Estimates from a network trained on simulations for materials that may not exist (not calculations).

We ran ML-DFT (r2SCAN) on Sn6InZn5 in Cmmm and found that its reflectance (dip in reflectance) is 80.3 %.
We ran ML-DFT (r2SCAN) on Sr2Pd4Ge3Bi in P-4m2 and found that its reflectance (dip in reflectance) is 29.4 %.
We ran ML-DFT (r2SCAN) on Ag5AuO4 in C2/m and found that its reflectance (dip in reflectance) is 24.0 %.
We ran ML-DFT (r2SCAN) on Mn3Al5Si2C2 in P-4m2 and found that its reflectance (dip in reflectance) is 43.6 %.
We ran ML-DFT (r2SCAN) on CaYPd2 in P4/mmm and found that its reflectance (dip in reflectance) is 32.2 %.
We ran ML-DFT (r2SCAN) on Ca5PdZr4 in P4/mmm and found that its reflectance (dip in reflectance) is 45.2 %.
When NiAlAs2 in P6_3/mmc is calculated with ML-DFT (r2SCAN), the reflectance (dip in reflectance) is 46.5 %.
When AuCu2Nb2ZrMg in Pm is calculated with ML-DFT (r2SCAN), the reflectance (dip in reflectance) is 52.0 %.
We ran ML-DFT (r2SCAN) on MgReB4 in Pbam and found that its reflectance (dip in reflectance) is 36.6 %.
We ran ML-r2SCAN+rVV10 on BiSn2Al in Pm-3m and found that its reflectance (dip in reflectance) is 74.7 %.
We ran ML-DFT (r2SCAN) on ZnHfPt2 in P6_3/mmc and found that its reflectance (dip in reflectance) is 37.7 %.
When NiCu2GeTe4 in I-42m is calculated with ML-r2SCAN+rVV10, the reflectance (dip in reflectance) is 27.0 %.
We ran ML-DFT (r2SCAN) on CaCoCuAl5 in Imm2 and found that its reflectance (dip in reflectance) is 51.4 %.
We ran ML-DFT (r2SCAN) on Pr3Br in Pm-3m and found that its reflectance (dip in reflectance) is 51.0 %.
We ran ML-DFT (r2SCAN) on AuPd6GaIn2Hf in I4mm and found that its reflectance (dip in reflectance) is 51.0 %.
When Co4InAs3 in P-6m2 is calculated with ML-r2SCAN+rVV10, the reflectance (dip in reflectance) is 39.0 %.
We ran ML-DFT (r2SCAN) on Sn2TaY3 in Fmm2 and found that its reflectance (dip in reflectance) is 42.6 %.
When Sr9Ca8Si12Pd4 in Pmc2_1 is calculated with ML-DFT (r2SCAN), the reflectance (dip in reflectance) is 38.8 %.
We ran ML-DFT (r2SCAN) on ZnCoSc3 in Cmcm and found that its reflectance (dip in reflectance) is 42.2 %.
We ran ML-r2SCAN+rVV10 on BrTeSe in P3m1 and found that its reflectance (dip in reflectance) is 38.1 %.
When NiMoP2 in P6_3/mmc is calculated with ML-DFT (r2SCAN), the reflectance (dip in reflectance) is 45.1 %.
When Nd5AsSe5 in C2/m is calculated with ML-DFT (r2SCAN), the reflectance (dip in reflectance) is 9.1 %.
We ran ML-r2SCAN+rVV10 on RhBiY in P4/nmm and found that its reflectance (dip in reflectance) is 38.4 %.
We ran ML-r2SCAN+rVV10 on Ti8C3N4 in C2/m and found that its reflectance (dip in reflectance) is 38.4 %.